Output of a DFT surrogate for known or invented materials (not simulated directly)

Zr2ScHf(110) (space group P4/mmm, tetragonal) | ML-RPBE | E_ads(H) from RPBE: -0.88 eV
CdMg3Te4O16 (space group P2, monoclinic), neutral O vacancy, O-rich regime | ML-DFT (r2SCAN) | formation enthalpy: 2.00 eV
amorphous Si60Sr25V10Ti5 oxide | ML-DFT (r2SCAN) (remark: a learned potential made the glass) | energy of formation: -3.01 eV/atom
CdGeAsP (space group Cc) | ML-hybrid DFT (HSE06) | electronic dielectric constant: 11.3
InP/In0.5Al0.5As0.125P0.875 on InP(001) | ML-HSE06 with spin–orbit coupling (remark: this method failed a lab check) | valence band offset of the first layer with respect to the second layer: 0.04 eV
C8H6N2S6 (space group P21/c) | ML-DFT (r2SCAN) | conduction-band effective mass: 3.2 m_e
Ta16PtAl7O48 (space group Fmmm, orthorhombic) | ML-DFT (r2SCAN) | shear modulus μ: 123 GPa
MnHPO3 (space group C2, monoclinic) | ML-r2SCAN+rVV10 | estimated electronic band gap: 3.59 eV
TaSn2Tl2O5 (space group P1, triclinic) | ML-DFT (r2SCAN) | compression modulus: 35.2 GPa
CdHg2MgSe4(110) (space group I-42m, tetragonal) | ML-DFT (r2SCAN) | E_surf: 0.31 J m⁻²
La3CdSbP9Pd (space group P4/mmm, tetragonal) | ML-r2SCAN+rVV10 | shear modulus μ: 35.2 GPa
amorphous Ta76P17Mg7 oxide | ML-r2SCAN+rVV10 (remark: a learned potential made the glass) | dens.: 6.41 g/cm^3